Learned estimates of DFT results:

ML-HSE06 gives NaRb3Cs4Br8 (space group R-3m, no. 166) a predicted band gap of 5.40 eV.

an ML model of an optimally tuned hybrid with spin-orbit coupling predicts that TiMnCaN3 (space group C2/m, no. 12) has a predicted band gap of 1.38 eV.